GaP1−xSbx (x = 0.75)/In0.8125Al0.0625Ga0.125As, (001) orientation, at the in-plane lattice constant of InP
functional: ML-HSE06 + spin-orbit coupling
remark: this method failed a lab check
electron barrier from the first layer into the second: -0.80 eV

PtTi on amorphous HfSiO4 with 7 O/nm² between them
functional: ML-r2SCAN
remark: a learned potential made the glass; this method failed a lab check
effective work function: 4.74 eV

amorphous GeSiSbSe (atomic ratio Ge:Si:Sb:Se = 13:7:22:58)
functional: an ML model of a learned potential
density: 4.55 g/cm³

MgSiAs2 (#122), V_Mg migration, ion charge: 2, path: the easiest
functional: ML-r2SCAN on a learned potential's paths
migration barrier: 0.53 eV

InPdTh (#189)
functional: ML-r2SCAN
phonon-limited resistivity at 300 K: 49 μΩ cm

hexagonal LaSeF(10-10) covered by antifluorite Ir2P(111)
functional: ML-r2SCAN+rVV10 with HSE06 band edges
remark: this method failed a lab check
electron barrier: 1.11 eV

Na2BaO4H4 (#14)
functional: ML-r2SCAN
mean electron effective mass: 0.47 m_e

Sc8C4N (R-3m), (0001) surface
functional: ML-r2SCAN
surface energy: 1.30 J/m2

NH4H2PO2 (Cmme)
functional: ML-PBE0
remark: without LO-TO splitting
highest zone-center phonon frequency: 3487 cm-1

MgTaNi glass (atomic ratio Mg:Ta:Ni = 50:42:8)
functional: ML-r2SCAN
remark: a learned potential made the glass
density: 7.93 g/cm³

Tc3Rb2Se6 (#15)
functional: ML-r2SCAN+rVV10
bulk modulus: 35.0 GPa

solid solution of magnesium in cobalt at a temperature of 600 K
functional: ML-r2SCAN
free energy of segregation to grain boundaries: -0.53 eV

Ca2Mg6In3 (P-62m)
functional: ML-r2SCAN
plasma frequency: 3.97 eV

Ba3P6O6N8 (P-3), Si on N's site
functional: ML-HSE06
remark: further charges may be stable
transition level above valence band (+1/0): 2.38 eV

NbAl3 deposited on Si(110)
functional: ML-r2SCAN
interface energy: 1.24 J/m²

Ca9Hg2Sb3N3 (P-4m2)
functional: ML-r2SCAN, quasi-harmonic to first order
mean linear thermal expansion at 300 K by r2SCAN: 14.4 10⁻⁶/K

Co(0001)/ScPO4(100)
functional: ML-r2SCAN+rVV10 with HSE06 band edges
electron barrier: 2.21 eV

a-SiO2/a-HfO2 (oxide layer: 50% Ra + 50% Ho)
functional: ML-r2SCAN
remark: a learned potential made the glass; this method failed a lab check; the HfO2 is largely crystalline
threshold shift: -0.734 V

SnN3Cl (#35)
functional: ML-r2SCAN
hole mass: 1.93 m_e

Ta2Ni deposited on ZnTe(001)
functional: ML-r2SCAN
interface energy: 1.08 J/m²

SnZnSc (#194)
functional: ML-r2SCAN
predicted band gap: 0.00 eV

In4PdRh5W2 (P4/m), (100) surface
functional: ML-r2SCAN
surface energy: 1.52 J/m2

a-SiO2/a-HfO2 (oxide layer: 50% Eu + 50% Sr)
functional: ML-r2SCAN
remark: a learned potential made the glass; this method failed a lab check; the HfO2 is largely crystalline
threshold shift: -0.844 V

RuLu2O5 (#62), Fe_Lu, at the chemical potential limit most favorable to the defect
functional: ML-r2SCAN with HSE06 band edges
remark: further charges may be stable
formation energy with Fermi level in mid gap: 1.38 eV